Surrogate-model predictions

formula, theory, remark, ideal work of separation [J/m^2]
film of Pu2C3-type Y2C3 (100) on bcc Nb (110), ML-predicted r2SCAN+rVV10, -, 2.84
I41/amd Sn(101) on P4/mmm FeNi(100), ML-predicted r2SCAN+rVV10, -, 2.94
Cd(0001) on Nb-ended NbB2(0001) (aluminium diboride structure), ML-predicted r2SCAN+rVV10, "this method has passed no lab check, and failed one on pairs that react", 3.21
film of antiperovskite Ti3AlN (110) on tetragonal Ti2N (110), ML-predicted r2SCAN+rVV10, -, 4.5
R-3m SnSb2Te4(0001) on P-1 HfZrO4(001) [baddeleyite (001)], ML-predicted r2SCAN+rVV10, -, 0.35
film of cubic YB6 (111) on tetragonal NbP (101), ML-predicted r2SCAN+rVV10, -, 2.05
film of hexagonal AlB2 (10-11) on cubic TbHg (100), ML-predicted r2SCAN+rVV10, -, 2.85
film of cubic KCl (110) on rhombohedral CuRhO2 (10-14), ML-predicted r2SCAN+rVV10, -, 0.48